About these data: all values are estimated by a machine-learned model of the named method and are neither calculated nor measured. Some random noise has been added.

For interstitial Mn in the first coordination shell of the W_Si substitutional defect in Si (Fd-3m), surrogate HSE06 gives the defect-pair binding energy (all species neutral, positive for attraction) as about 2.7 eV.
Turning to Ag at an interstitial site sitting between the Lu3Si5 film and the Ge(110) surface (remark: an idealized interface), the surrogate r2SCAN segregation energy (minimum dopant energy over interface sites minus its energy within the semiconductor) amounts to about -1.9 eV.
[surrogate HSE06] The defect-pair binding energy for a single Ge vacancy paired with substitutional Au on the Ge site at nearest-neighbour distance in SiGe (F-43m) (remark: all defects neutral) is about 1.3 eV.
Entry for a pair of adjacent defects in germanium comprising one C atom in an interstitial position and an extra Pt atom between lattice sites: surrogate HSE06 neutral-pair binding energy = 1.3 eV.
Within the surrogate HSE06 approximation, the pair binding strength (energy by which the neutral pair lies below its separate neutral constituents) for Na occupying one B site with Se at a site normally held by As as its nearest neighbour in zinc-blende BAs takes the value 2.7 eV.
Surrogate HSE06 | Nb occupying one Ca site next to one Ag atom in an interstitial position in CaF2 (Fm-3m) | association energy (energy released on pairing, with all species neutral) | 0.15 eV
